1. amorphous Al41Na37Mg17Zn5 oxide: ML-r²SCAN+rVV10 (remark: a learned potential made the glass) formation energy relative to the pure elements -2.73 eV/atom
2. Al$_{2}$CuIrO$_{6}$ in C2/m: ML-r²SCAN CBM effective mass 6.9 m₀
3. PrIr2Si in I41/amd: ML-r²SCAN bulk modulus 174 GPa
4. Cu$_{2}$Pt$_{3}$Ti$_{2}$ in Ibam, (110) face: ML-RPBE RPBE E$_{ad}$(OH) -0.98 eV